compound; symmetry; case; method; remark; result
Sr2InMoO6; No. 71; -; ML-r2SCAN+U; -; electron effective mass m* 2.64 m_e
Li4TiF7 (010) surface; No. 44; from the bulk band edges; ML-HSE06; -; ionization potential (IP) 5.45 eV
Ga39Ge8Si9Te44 glass (at.%); -; -; ML-r2SCAN with HSE06's shift; "a learned potential made the glass; this method failed a lab check"; estimated Eg (Tauc) 0.92 eV
Zn2In2Se3S; No. 5; -; ML-HSE06; -; estimated VBM–CBM gap 1.53 eV
Pu2Ta2IrWO14; No. 166; -; ML-r2SCAN+rVV10; -; estimated VBM–CBM gap 0.06 eV
Rb2La2CeS6; C2/m; -; ML-r2SCAN+rVV10; -; hole effective mass 2.53 m_e
Ac3Pa3Mn4VO21; No. 5; -; ML-r2SCAN+U; -; formation energy from the elements -3.12 eV atom⁻¹
La4CoNiAg2; No. 2; -; ML-r2SCAN; -; plasma energy 2.55 eV
HfZr5N3 (010) surface; No. 65; -; ML-r2SCAN; -; workfunction 3.39 eV
Ta3Nb8NiSe24; No. 12; -; ML-r2SCAN+rVV10; -; compression modulus 39.5 GPa
In0.125Al0.375Ga0.5As0.125Sb0.875–InP0.625Sb0.375 heterointerface (substrate: AlSb(001)); -; -; ML-HSE06+SOC; this method failed a lab check; band offset CBM(InP0.625Sb0.375) − CBM(In0.125Al0.375Ga0.5As0.125Sb0.875) -0.63 eV
Sr5CdSe6; C2/m; (131) surface; ML-r2SCAN+rVV10; -; surface energy σ 0.48 J/m2
In impurity in Ru at T = 850 K; -; -; ML-r2SCAN; -; ΔG_seg at grain boundaries -0.72 eV
La4V5Ag6Pd4Pt; Pmmn; -; ML-r2SCAN; -; formation energy from the elements -0.36 eV atom⁻¹
crystalline Ta3WC4 electrode on a-SiO2; -; -; ML-r2SCAN; "a learned potential made the glass; this method failed a lab check"; WF_eff 4.06 eV
Ta5Al3Zn5Ga5Rh2 (310) surface; No. 82; -; ML-RPBE; -; workfunction 4.23 eV
β-Al1.25In0.5Ga0.25O3–β-Al0.5In0.25Ga1.25O3 heterointerface (substrate: β-Ga2O3(001)); -; -; an ML model of a dielectric-dependent hybrid+SOC; this method failed a lab check; band offset CBM(β-Al0.5In0.25Ga1.25O3) − CBM(β-Al1.25In0.5Ga0.25O3) -0.24 eV
P63/mcm Sc5Si3(0001) on P42/mnm GeO2(110); -; -; ML-r2SCAN+rVV10; this method failed a lab check; work of separation per unit area 3.07 J/m2
Si0.77La0.14Mg0.09O1.58N0.18 glass; -; -; ML-HSE06; a learned potential made the glass; estimated band gap Eg including band-tail states 4.94 eV
Ti2GaAl; P4/mmm; (102) surface; ML-r2SCAN; -; workfunction 4.28 eV
(Y2O3)0.493(SiO2)0.507 glass; -; -; ML-r2SCAN+rVV10; a learned potential made the glass; energy of formation -3.58 eV atom⁻¹
Sb42Te8Se11S39 glass (at.%); -; -; ML-HSE06; a learned potential made the glass; estimated electronic band gap ignoring tail states 1.93 eV
Al7GaO12; C2/c; -; ML-r2SCAN; -; electronic dielectric constant 3.06
KTaO3–Ba0.5Sr0.5ZrO3 heterointerface (substrate: Sr0.5Pb0.5ZrO3(001)); -; -; an ML model of a dielectric-dependent hybrid+SOC; this method failed a lab check; band offset VBM(KTaO3) − VBM(Ba0.5Sr0.5ZrO3) 0.48 eV